A fitted model's guesses for known or invented materials (not first-principles results):

Pd(111) on TaN(10−11) (ε-TaN structure) by ML-r2SCAN+rVV10 (remark: this method failed a lab check) => ideal work of separation (W_sep) 3.66 J m-2
titanium aluminum lanthanum oxide glass (Ti0.45Al0.44La0.11O1.725) by ML-r2SCAN+rVV10 (remark: a learned potential made the glass) => Young's modulus of elasticity 128 GPa
monolayer α-In2Se3 (tetrahedral In down) on Bi(01-12) by ML-r2SCAN+rVV10 with HSE06 band edges (remark: this method failed a lab check) => barrier height ΦBn 0.29 eV
Ho5Ir4La10 (P4/mbm) by ML-r2SCAN => bare plasma frequency ωpl 1.70 eV
GaN–amorphous Be0.5Lu0.5O0.76N0.33 interface by ML-r2SCAN with hybrid band edges (remark: a learned potential made the glass; this method failed a lab check) => conduction band offset of the insulator with respect to the semiconductor 1.40 eV
non-crystalline Fe-P-Si-Ta (19 at.% P, 13 at.% Si and 3 at.% Ta, balance Fe) by ML-r2SCAN (remark: a learned potential made the glass) => formation energy per atom (E_form) -0.16 eV atom⁻¹
triclinic C3H11MnClO8P2 (P-1, #2) by ML-r2SCAN+U+rVV10 => effective mass of electrons 1.04 m0
BaLaAgTeS2 (Immm) by ML-r2SCAN+rVV10 => effective mass of electrons 0.75 m0
tetragonal HgTaO3(101) surface (P41212, #92) by ML-r2SCAN => specific surface energy 0.86 J m-2
tetragonal Se2MoO6(001) surface (P42/mnm, #136) by ML-r2SCAN+U => specific surface energy 0.20 J m-2
tetragonal GdMoO4 (I41/amd, #141), Mo interstitial migration, ion charge: 2, path: the easiest by ML-r2SCAN on a learned potential's paths => migration barrier Em 0.87 eV
rock-salt LiF (100)/orthorhombic RbO (011) stack by ML-r2SCAN+rVV10 with HSE06 band edges => valence band offset of the film with respect to the substrate -6.70 eV